Estimates, from a fitted model

Columns: ML-estimated work function [eV]; ML-estimated shear modulus [gigapascals]; ML-estimated melting point [kelvin]; ML-estimated highest phonon frequency [meV]; ML-estimated thermal conductivity [W/(m K)]
B3 Yb2 2.6 67 2100 92.1 16
Ba6 C1 Ge3 Zr1 2.2 16.2 1300 44.1 0.73
La0.95Nd0.05 3.2 14.5 1200 16.0 9
In2 W1 4.3 52 1400 25.2 12
Zr0.98Nb0.02C0.91 3.8 167 3600 61.7 33
Pd0.8Ni0.2 5.1 57 1600 29.1 78
B1 Mg3 O5 4.7 79 1900 158 8
Ti3Os 4.0 66 2000 38.6 20